Estimated by a model fitted to DFT

compound & functional & remark & result \\
\hline
I4/mmm Gd2BiO2(101) on Pm-3m NiAl(111) & ML-estimated r2SCAN+rVV10 & - & ideal work of separation (W$_{sep}$) 1.98 J m-2 \\
cubic YSe(100)/cubic TlBr(110) & ML-estimated r2SCAN+rVV10 & this method failed a lab check: work of separation & ideal work of separation (W$_{sep}$) 0.54 J m-2 \\
P4132 Ta3Al2C(110) on P4132 Nb3Al2C(110) & ML-estimated r2SCAN+rVV10 & - & ideal work of separation (W$_{sep}$) 6.04 J m-2 \\
Cu(111) on a BaO(110) substrate & ML-estimated r2SCAN+rVV10 & this method failed a lab check: a work of adhesion's change between two substrates & separation work 1.07 J m-2 \\
A-type Nd$_{2}$O$_{3}$(01-11)/fluorite-type HgF$_{2}$(111) & ML-estimated r2SCAN+rVV10 & - & ideal work of separation (W$_{sep}$) 2.12 J m-2 \\
Ti(0001) on a corundum-type Al$_{2}$O$_{3}$(0001) substrate & ML-estimated r2SCAN+rVV10 & this method failed a lab check: a work of adhesion's change between two substrates & separation work 2.1 J m-2 \\
Pm-3m VIr3(111) on Pm-3m NdCd(100) & ML-estimated r2SCAN+rVV10 & - & ideal work of separation (W$_{sep}$) 3.8 J m-2 \\
P63/mmc Ti3Al(0001) on P-4m2 InGaAs2(100) [zincblende (110)] & ML-estimated r2SCAN+rVV10 & this method failed a lab check: work of separation & ideal work of separation (W$_{sep}$) 2.46 J m-2 \\
hexagonal Ti$_{2}$InN(0001)/C15 YRh$_{2}$(111) & ML-estimated r2SCAN+rVV10 & - & ideal work of separation (W$_{sep}$) 3.75 J m-2 \\
tetragonal NdOBr(001)/tetragonal CuInSe$_{2}$(110) & ML-estimated r2SCAN+rVV10 & - & ideal work of separation (W$_{sep}$) 0.24 J m-2 \\
cubic LaCd(110)/orthorhombic CsPbBr$_{3}$(010) & ML-estimated r2SCAN+rVV10 & this method failed a lab check: work of separation & ideal work of separation (W$_{sep}$) 1.29 J m-2 \\
cubic C(111)/rhombohedral NiCl$_{2}$(0001) & ML-estimated r2SCAN+rVV10 & - & ideal work of separation (W$_{sep}$) 0.46 J m-2 \\
β′-NbRu(101)/zircon-type HfSiO$_{4}$(110) & ML-estimated r2SCAN+rVV10 & this method failed a lab check: work of separation & ideal work of separation (W$_{sep}$) 1.9 J m-2 \\
CuAu(101) on a NaCl(001) substrate & ML-estimated r2SCAN+rVV10 & this method failed a lab check: a work of adhesion's change between two substrates & separation work 0.44 J m-2 \\
cubic TbHg(110)/cubic HoTl(111) & ML-estimated r2SCAN+rVV10 & - & ideal work of separation (W$_{sep}$) 2.08 J m-2 \\
P3121 GeO2(10-10) on R-3 ZnPtF6(01-12) & ML-estimated r2SCAN+rVV10 & - & ideal work of separation (W$_{sep}$) 1.7 J m-2 \\
P63/mmc Ta2GaC(0001) on P6/mmm CoSn(10-10) & ML-estimated r2SCAN+rVV10 & - & ideal work of separation (W$_{sep}$) 4.45 J m-2 \\
Pm-3n Cr3Si(111) on P63mc AlN(0001)A & ML-estimated r2SCAN+rVV10 & this method failed a lab check: work of separation & ideal work of separation (W$_{sep}$) 4.33 J m-2 \\
Fe(110) on a HfSi(111) substrate & ML-estimated r2SCAN+rVV10 & this method has passed no lab check, and failed one on pairs that react & separation work 3.8 J m-2 \\
rock-salt HoS(100)/cubic LaAlO$_{3}$(110) & ML-estimated r2SCAN+rVV10 & this method failed a lab check: work of separation & ideal work of separation (W$_{sep}$) 1.32 J m-2 \\
antiperovskite Ti$_{3}$AlN(100)/cubic TiIr$_{3}$(100) & ML-estimated r2SCAN+rVV10 & - & ideal work of separation (W$_{sep}$) 5.07 J m-2 \\
cubic Nb$_{3}$Sn(111)/hexagonal Sr(0001) & ML-estimated r2SCAN+rVV10 & - & ideal work of separation (W$_{sep}$) 1.92 J m-2 \\
orthorhombic ZrPtGe(001)/orthorhombic BaZnOS(001) & ML-estimated r2SCAN+rVV10 & this method failed a lab check: work of separation & ideal work of separation (W$_{sep}$) 1.19 J m-2 \\
rhombohedral KBrO$_{3}$(11-20)/tetragonal Cu$_{2}$HgGeS$_{4}$(110) & ML-estimated r2SCAN+rVV10 & - & ideal work of separation (W$_{sep}$) 0.54 J m-2 \\